Note: every value here is a machine-learned estimate of the named method's result; none was calculated or measured. Some random noise has been added.

The estimated DFT (r2SCAN) value of the relaxed work of separation (cost per unit area of detaching the film, with the impurity on the more favourable face) for an interface holding 0.85 ML of nitrogen between Nb(110) and Ta-ended tungsten carbide-structured TaN(0001) (remark: not checked against measurements) is 5.2 J/m^2.
The estimated r²SCAN+rVV10 prediction for the impurity-modified work of separation of Ta(110)/BaO-ended BaTiO₃(001) with a sheet density of 1.1e15 nitrogen atoms per cm² between film and substrate (remark: this method failed a lab check: a work of adhesion's change between two substrates) is 1.24 J/m^2.
For NiSi(011) covered first with boron impurities at 1.1e15 cm⁻² and then with Sb(0001) (remark: not checked against measurements), the impurity-modified work of separation at the estimated DFT (r2SCAN) level of theory is about 0.30 J/m^2.
For the CuZn(110)/La₂O₃(0001) interface with carbon impurities at 1.1e15 cm⁻² (remark: this method failed a lab check: a work of adhesion's change between two substrates), the estimated r²SCAN+rVV10 relaxed adhesion energy (work per area to split the interface, minimized over which surface keeps the impurity) is 0.63 J/m^2.
The relaxed interfacial work of separation obtained with estimated DFT (r2SCAN) for Ta(110) deposited over chromium impurities at 5.7e14 cm⁻² on MgO(001) (remark: not checked against measurements) is 1.1 J/m^2.
Turning to an interface holding 10.4 atoms of fluorine per square nanometre between Cu(111) and ZrO2-ended BaZrO₃(001) (remark: this method failed a lab check: a work of adhesion's change between two substrates), the estimated r²SCAN+rVV10 impurity-modified work of separation amounts to about 1.2 J/m^2.
For the relaxed work of adhesion for a film of La(001) on GaN(112̄0) with 7.9 boron atoms per square nanometre at the interface (remark: not checked against measurements), the estimated DFT (r2SCAN) value is about 1.7 J/m^2.
We report the estimated r²SCAN+rVV10 relaxed work of separation for the interface between CuAu(101) and Zr-ended ZrB₂(0001) containing 3.8 boron atoms per square nanometre (remark: this method has passed no lab check, and failed one on pairs that react) as 4.08 J/m^2.
